Surrogate-model predictions

cubic YPd3 (100) grown on hexagonal K3As (10-11) | estimated r2SCAN+rVV10 (remark: this method failed a lab check: work of separation) | interfacial work of separation: 1.45 J m⁻²
tetragonal Pd4Se (100) grown on tetragonal MgSiAs2 (100) | estimated r2SCAN+rVV10 (remark: this method failed a lab check: work of separation) | interfacial work of separation: 2.87 J m⁻²
cubic ZrRu (110) grown on monoclinic Sc2Si2O7 (010) | estimated r2SCAN+rVV10 (remark: this method failed a lab check: work of separation) | interfacial work of separation: 1.88 J m⁻²
orthorhombic Nb2B3 (010) grown on orthorhombic AuSn4 (010) | estimated r2SCAN+rVV10 | interfacial work of separation: 2.49 J m⁻²
Fd-3m CoAl2O4(100) on Cmc21 Sr2Nb2O7(010) | estimated r2SCAN+rVV10 | interfacial work of separation: 1.04 J m⁻²
hexagonal Re (10-10) grown on hexagonal NbAu2 (10-11) | estimated r2SCAN+rVV10 | interfacial work of separation: 4.19 J m⁻²
Sn (100) coating on MgCO3 (10−14) | estimated r2SCAN+rVV10 (remark: this method failed a lab check: a work of adhesion's change between two substrates) | interfacial work of separation: 0.33 J m⁻²
Ti (0001) coating on W2C (101) | estimated r2SCAN+rVV10 (remark: this method has passed no lab check, and failed one on pairs that react) | interfacial work of separation: 5.39 J m⁻²
hexagonal YGa2 (10-11) grown on chalcopyrite CuBS2 (103) | estimated r2SCAN+rVV10 (remark: this method failed a lab check: work of separation) | interfacial work of separation: 1.19 J m⁻²
hexagonal WN (0001) grown on orthorhombic Y4C5 (010) | estimated r2SCAN+rVV10 | interfacial work of separation: 4.09 J m⁻²
cubic TiW (100) [bcc (100)] grown on B2 YbIn (111) | estimated r2SCAN+rVV10 | interfacial work of separation: 2.9 J m⁻²
CoAl (110) coating on Sc-terminated ScB2 (11−21) | estimated r2SCAN+rVV10 (remark: this method has passed no lab check, and failed one on pairs that react) | interfacial work of separation: 2.33 J m⁻²
monoclinic Pd7Se2 (10-1) grown on cubic VN (100) | estimated r2SCAN+rVV10 | interfacial work of separation: 1.69 J m⁻²
Fm-3m Co2MnSi(111) on P-3m1 Pr2O3(01-11) | estimated r2SCAN+rVV10 (remark: this method failed a lab check: work of separation) | interfacial work of separation: 2.04 J m⁻²
face-centered cubic Pt (100) grown on cubic PtP2 (100) | estimated r2SCAN+rVV10 (remark: this method failed a lab check: work of separation) | interfacial work of separation: 3.73 J m⁻²
trigonal Zr5Te6 (10-10) grown on cubic Li2S (111) | estimated r2SCAN+rVV10 (remark: this method failed a lab check: work of separation) | interfacial work of separation: 0.26 J m⁻²
cubic TbNiSb (100) grown on cubic Hg3S2Cl2 (100) | estimated r2SCAN+rVV10 | interfacial work of separation: 1.69 J m⁻²
F-43m BP(110) on I4/mmm Ca4Sb2O(001) | estimated r2SCAN+rVV10 | interfacial work of separation: 0.8 J m⁻²
monoclinic TaSb2 (10-1) grown on rhombohedral Bi4Se3 (0001) | estimated r2SCAN+rVV10 | interfacial work of separation: 0.46 J m⁻²
cubic YB6 (110) grown on anti-ThCr2Si2-type Gd2BiO2 (103) | estimated r2SCAN+rVV10 | interfacial work of separation: 1.97 J m⁻²
P4/nmm CaHBr(001) on Fm-3m BaF2(111) | estimated r2SCAN+rVV10 | interfacial work of separation: 0.25 J m⁻²
cubic TiRu (110) grown on orthorhombic WTe2 (001) | estimated r2SCAN+rVV10 | interfacial work of separation: 1.79 J m⁻²
tetragonal Ni3P (100) grown on cubic TiPtSn (100) | estimated r2SCAN+rVV10 (remark: this method failed a lab check: work of separation) | interfacial work of separation: 3.14 J m⁻²
P63/mmc Zr3Al3C5(0001) on Fd-3m LaMg2(111) | estimated r2SCAN+rVV10 | interfacial work of separation: 2.14 J m⁻²